Estimates for ideal, clean interfaces

## tetragonal Nb5Te4 (110)/α-Cr2O3 (01-12)
surrogate r2SCAN+rVV10 results
remark: this method failed a lab check: work of separation
W_sep: 1.07 J/m^2

## Sr(001) on V-ended V2AlC(0001) (211 MAX structure)
surrogate r2SCAN+rVV10 results
remark: this method has passed no lab check, and failed one on pairs that react
W_sep: 1.79 J/m^2

## hexagonal MoN (10-10)/cubic Cu3NbSe4 (100)
surrogate r2SCAN+rVV10 results
remark: this method failed a lab check: work of separation
W_sep: 1.05 J/m^2

## orthorhombic YCuS2 (100)/tetragonal CaHI (001)
surrogate r2SCAN+rVV10 results
W_sep: 0.25 J/m^2